# Learned estimates of DFT results

At the ML-r²SCAN level, Cs2SbF5 (space group Cmcm) shows a highest polar LO phonon frequency of 533 cm^-1.
At the ML-r2SCAN and HSE06 level, InMnLa3S7 (space group P63) shows a highest polar LO phonon frequency of 372 cm^-1.
According to ML-r2SCAN and HSE06, Zr2P3NO13 (space group Cc) has a highest polar LO phonon frequency of 1496 cm^-1.
According to ML-r²SCAN, V6Ni2Sn3As2O26 (space group P21) has a highest polar LO phonon frequency of 1011 cm^-1.
At the ML-r²SCAN level, GaNiNb (space group F-43m) shows a highest polar LO phonon frequency of 301 cm^-1.
At the ML-r²SCAN level, Al2BaS3O (space group Cccm) shows a highest polar LO phonon frequency of 784 cm^-1.
At the ML-r2SCAN+U and HSE06 level, SrMnAs2O8 (space group C2/m) shows a highest polar LO phonon frequency of 958 cm^-1.
According to ML-r²SCAN, Na4TiO4 (space group P-1) has a highest polar LO phonon frequency of 819 cm^-1.
According to ML-r2SCAN and r2SCAN+rVV10, In5KS8 (space group Cm) has a highest polar LO phonon frequency of 365 cm^-1.
According to ML-r2SCAN+U and HSE06, LaBiO3 (space group R-3m) has a highest polar LO phonon frequency of 596 cm^-1.
According to ML-r2SCAN and r2SCAN+rVV10, CaS2N2 (space group R-3m) has a highest polar LO phonon frequency of 1526 cm^-1.
At the ML-r2SCAN+rVV10 and r2SCAN level, SnS3 (space group P-3) shows a highest polar LO phonon frequency of 443 cm^-1.